Crystal, Symmetry, Case, Functional, Remark, Charge-state transition level (0/-) referenced to the VBM [eV]
Ga2O3, Pbcn, N on O's site, ML-hybrid DFT (HSE06), further charges may be stable, 2.2
RhP2, P21/c, Sb on P's site, ML-r²SCAN with HSE06 band edges, further charges may be stable, 0.9
Y3GaS6, Cmc2_1, Y-site Zr, ML-DD-RSH-CAM, further charges may be stable, 3.1
CuScO2, R-3m, interstitial H, ML-r²SCAN with HSE06 band edges, further charges may be stable, 2.1
InGa2AlSb4, I-42m, Al vacancy defect, ML-r²SCAN with HSE06 band edges, further charges may be stable, 0.1
Ag3NbS4, P-43m, S vacancy, ML-DD-RSH-CAM, further charges may be stable, 3.0
SrCaSi, Pnma, Sr-site Li, ML-hybrid DFT (HSE06), further charges may be stable, 0.0
Bi2AsPS6, R3m, S-site Se, ML-r²SCAN+rVV10 with HSE06 band edges, further charges may be stable, 1.7